Learned estimates of DFT results for possibly hypothetical materials (not first-principles results).

ML-r2SCAN meta-GGA gives a neutral vacancy on the O sublattice in EuTi3O4 in Cmmm, no. 65 (O-rich limit) an E_form of 6.17 eV.
ML-r2SCAN meta-GGA gives a neutral vacancy on the Nd sublattice in NdAlO3 (neodymium aluminum oxide) in Pnma, no. 62 (Nd-rich limit) an E_form of 13.57 eV.
ML-HSE06 hybrid DFT predicts that a neutral vacancy on the O sublattice in CaMg7Si8O24 in P1, no. 1 (O-rich limit) has an E_form of 5.61 eV.
ML-r2SCAN meta-GGA predicts that a neutral vacancy on the O sublattice in CsRb7Au2O in Pm, no. 6 (O-rich limit) has an E_form of 3.58 eV.
ML-r2SCAN meta-GGA gives a neutral Cu vacancy in CuAlGe in I4mm (Cu-rich) an E_form of -0.01 eV.
ML-r2SCAN meta-GGA gives a neutral W vacancy in Er3WN3 in P4/nmm (W-rich) an E_form of 2.05 eV.
ML-r2SCAN+rVV10 predicts that a neutral vacancy on the Se sublattice in K3Na9Ta4Se16 in I-43m, no. 217 (Se-rich limit) has an E_form of 3.78 eV.
ML-r2SCAN meta-GGA gives a neutral Ge vacancy in Ta10Ge8Pt in I4/mcm (Ge-rich) an E_form of 1.08 eV.
ML-r2SCAN+U predicts that a neutral O vacancy in Sr2SnSi2O7 in P-421m (O-rich) has an E_form of 5.47 eV.
ML-r2SCAN+U predicts that a neutral vacancy on the Bi sublattice in BiNiO3 (bismuth nickel oxide) in P2_1/m, no. 11 (Bi-rich limit) has an E_form of 5.50 eV.
ML-r2SCAN meta-GGA predicts that a neutral Fe vacancy in LaFe2AsO in Cmcm (Fe-rich) has an E_form of 0.23 eV.
ML-r2SCAN meta-GGA predicts that a neutral vacancy on the O sublattice in Sr2InRuO6 in Cm, no. 8 (O-rich limit) has an E_form of 3.59 eV.